{"compound": "Rh₂Mg₂Ge", "space_group": "Fdd2", "method": "ML-DFT-r2SCAN", "elastic modulus c13 [GPa]": 85}
{"compound": "GeMgF₆", "space_group": "P3̄1c", "method": "ML-DFT-r2SCAN", "elastic modulus c13 [GPa]": 31}
{"compound": "Ta3O8", "space_group": "C2/m", "method": "ML-r2SCAN+U", "elastic modulus c13 [GPa]": 112}
{"compound": "Mo₃GaO₆", "space_group": "C2/m", "method": "ML-DFT-r2SCAN", "elastic modulus c13 [GPa]": 108}
{"compound": "IrY₅", "space_group": "C2/m", "method": "ML-DFT-r2SCAN", "elastic modulus c13 [GPa]": 29}
{"compound": "Pb₃Lu₂Y₆O₁₅", "space_group": "Imm2", "method": "ML-DFT-r2SCAN", "elastic modulus c13 [GPa]": 82}
{"compound": "PdDy₄S₃", "space_group": "Cmmm", "method": "ML-DFT-r2SCAN", "elastic modulus c13 [GPa]": 66}
{"compound": "TiMoPtO₆", "space_group": "P4₂nm", "method": "ML-DFT-r2SCAN", "elastic modulus c13 [GPa]": 174}
{"compound": "PbMnTiP₃O₁₂", "space_group": "Cc", "method": "ML-r2SCAN+U", "elastic modulus c13 [GPa]": 84}
{"compound": "ZnAuCa₃", "space_group": "C2/m", "method": "ML-DFT-r2SCAN", "elastic modulus c13 [GPa]": 24}
{"compound": "Zn₂TaLa₃B₃N₂", "space_group": "I4̄m2", "method": "ML-DFT-r2SCAN", "elastic modulus c13 [GPa]": 71}
{"compound": "HfTi20Fe3Ni16", "space_group": "P4/mmm", "method": "ML-DFT-r2SCAN", "elastic modulus c13 [GPa]": 127}
{"compound": "AlIr₂RuCa", "space_group": "I4̄m2", "method": "ML-DFT-r2SCAN", "elastic modulus c13 [GPa]": 130}
{"compound": "BiAgCa₂Te₄", "space_group": "P1", "method": "ML-r2SCAN+rVV10", "elastic modulus c13 [GPa]": 26}
{"compound": "Co₂NiF₆", "space_group": "R3", "method": "ML-r2SCAN+U", "elastic modulus c13 [GPa]": 65}
{"compound": "Ba₃GeS₂", "space_group": "Immm", "method": "ML-r2SCAN+rVV10", "elastic modulus c13 [GPa]": 27}
{"compound": "RbInW2O8", "space_group": "P-3m1", "method": "ML-DFT-r2SCAN", "elastic modulus c13 [GPa]": 18}
{"compound": "MgCuCa₂", "space_group": "P2₁/m", "method": "ML-DFT-r2SCAN", "elastic modulus c13 [GPa]": 22}
{"compound": "V₄Ga₂O₉", "space_group": "P3̄c1", "method": "ML-DFT-r2SCAN", "elastic modulus c13 [GPa]": 153}
{"compound": "ZnY₂Ba₈", "space_group": "Immm", "method": "ML-DFT-r2SCAN", "elastic modulus c13 [GPa]": 5}
{"compound": "AlGa₂MgBa", "space_group": "I4̄m2", "method": "ML-DFT-r2SCAN", "elastic modulus c13 [GPa]": 30}
{"compound": "Ni₂₃Zr₁₈", "space_group": "P6̄m2", "method": "ML-DFT-r2SCAN", "elastic modulus c13 [GPa]": 116}
{"compound": "Zr₃ThN", "space_group": "Pmn2₁", "method": "ML-DFT-r2SCAN", "elastic modulus c13 [GPa]": 68}
{"compound": "PdYBa₂O₆", "space_group": "P2₁/c", "method": "ML-DFT-r2SCAN", "elastic modulus c13 [GPa]": 95}
{"compound": "Ni₅Cu₁₃In₆Zn₂Sr₃", "space_group": "P1", "method": "ML-DFT-r2SCAN", "elastic modulus c13 [GPa]": 62}
{"compound": "AlCo₂Sc₆", "space_group": "Immm", "method": "ML-DFT-r2SCAN", "elastic modulus c13 [GPa]": 49}
{"compound": "Zn₆MgY₂", "space_group": "P3̄m1", "method": "ML-DFT-r2SCAN", "elastic modulus c13 [GPa]": 60}
{"compound": "YV2Ge4", "space_group": "I4/mmm", "method": "ML-DFT-r2SCAN", "elastic modulus c13 [GPa]": 46}
{"compound": "Bi₃MnZr₅", "space_group": "P6̄2m", "method": "ML-DFT-r2SCAN", "elastic modulus c13 [GPa]": 57}
{"compound": "Ag4AsTe2S", "space_group": "P2/m", "method": "ML-r2SCAN+rVV10", "elastic modulus c13 [GPa]": 57}
{"compound": "Bi₂CoTb₅", "space_group": "Pnma", "method": "ML-DFT-r2SCAN", "elastic modulus c13 [GPa]": 36}
{"compound": "Y₅Te₄S", "space_group": "I4/mmm", "method": "ML-r2SCAN+rVV10", "elastic modulus c13 [GPa]": 33}